Machine-learning estimates, not calculations

NbRu(110)/ThRh₃(100) interface | ML-estimated r2SCAN+rVV10 | interface separation energy: 5.5 J m⁻²
P42/mnm MoO2(101) on Pbcn V2C(010) | ML-estimated r2SCAN+rVV10 | interface separation energy: 4.3 J m⁻²
P63/mmc Os(10-11) on I23 Bi12SiO20(110) | ML-estimated r2SCAN+rVV10 (remark: this method failed a lab check: work of separation) | interface separation energy: 2 J m⁻²
Pnma Pt2Ge3(001) on Fm-3m AgBr(111) | ML-estimated r2SCAN+rVV10 (remark: this method failed a lab check: work of separation) | interface separation energy: 0.9 J m⁻²
Cu(001)/N-ended TaN(11−21) (ε-TaN type) | ML-estimated r2SCAN+rVV10 (remark: this method has passed no lab check, and failed one on pairs that react) | work of interfacial separation per unit area: 2.5 J m⁻²
Pbam Ru5Si3(100) on Pmmn TaNi3(001) | ML-estimated r2SCAN+rVV10 | interface separation energy: 4.7 J m⁻²
B₆O(10-11)/Cu₂ZnGeSe₄(101) interface | ML-estimated r2SCAN+rVV10 | interface separation energy: 2.1 J m⁻²
Ru₇B₃(0001)/LaRh₂(100) interface | ML-estimated r2SCAN+rVV10 | interface separation energy: 3.7 J m⁻²
Cmcm VB(010) on Pm-3m TiTc(100) | ML-estimated r2SCAN+rVV10 | interface separation energy: 8.2 J m⁻²
ScPt₃(111)/CdO(100) interface | ML-estimated r2SCAN+rVV10 (remark: this method failed a lab check: work of separation) | interface separation energy: 1.9 J m⁻²
Ru(10-11)/MgSb₂O₆(100) interface | ML-estimated r2SCAN+rVV10 (remark: this method failed a lab check: work of separation) | interface separation energy: 2.4 J m⁻²
Co₂MnGa(110)/KTbS₂(10-14) interface | ML-estimated r2SCAN+rVV10 (remark: this method failed a lab check: work of separation) | interface separation energy: 1.3 J m⁻²
Cr₅B₃(001)/Sr₃Ti₂O₇(001) interface | ML-estimated r2SCAN+rVV10 (remark: this method failed a lab check: work of separation) | interface separation energy: 1.7 J m⁻²
TaAs(001)/FePt(101) interface | ML-estimated r2SCAN+rVV10 | interface separation energy: 4.9 J m⁻²
Sr(111)/anti-CdI2-structured Nb₂C(0001) | ML-estimated r2SCAN+rVV10 (remark: this method has passed no lab check, and failed one on pairs that react) | work of interfacial separation per unit area: 2 J m⁻²
GaAs(111)B/SrMg₂Sb₂(0001) interface | ML-estimated r2SCAN+rVV10 | interface separation energy: 1.2 J m⁻²